Machine-learning estimates, not calculations

sinoite (Si2N2O), Cr at an interstitial site adjacent to the V_O defect; ML-HSE06 (remark: shallow levels aren't counted); ε(-1/-2) referenced to the valence band edge 6.39 eV
alpha-quartz GeO2 (P3121), complex of substitutional fluorine on the oxygen sublattice and substitutional molybdenum on the germanium sublattice; ML-estimated HSE06 (remark: shallow levels aren't counted); thermodynamic charge transition level (+2/+1) from the valence band 2.03 eV
α-quartz SiO2, As on O's site next to Cd on Si's site; ML-predicted HSE06 (remark: shallow levels aren't counted); transition level above valence band (-1/-2) 5.48 eV
monoclinic HfO2, Ag on Hf's site next to interstitial Na; estimated HSE06 (remark: shallow levels aren't counted); ε(-1/-2) above the valence band maximum 1.7 eV
zinc-blende AlAs (F-43m), nearest-neighbor pair of an extra, interstitial Mn atom and a Ta atom occupying an Al site; ML-predicted HSE06 (remark: shallow levels aren't counted); location of ε(+3/+2) above the valence band edge 0.37 eV
bixbyite Y2O3, N substituting for O next to Zn on the Y site; ML-HSE06 (remark: shallow levels aren't counted); +1/-1 thermodynamic level (from VBM) 2.45 eV
beta-Si3N4, complex of a single O interstitial and S occupying one N site at nearest-neighbour separation; ML-predicted HSE06 (remark: shallow levels aren't counted); thermodynamic charge transition level (-1/-3) from the valence band 5.61 eV
wurtzite GaN, S_N substitutional defect as a nearest neighbour of Na on the Ga sublattice; ML-estimated HSE06 (remark: shallow levels aren't counted); thermodynamic +1/0 level above the valence band 0.38 eV